Machine-learning estimates, not calculations

ML-hybrid DFT (HSE06) predicts that the Zn_Si–Feᵢ complex in zircon-type HfSiO₄ has an Eb (positive means attraction) for Zn_Si′′ + Feᵢ• → (Zn_Si-Feᵢ)′ of 1.4 eV.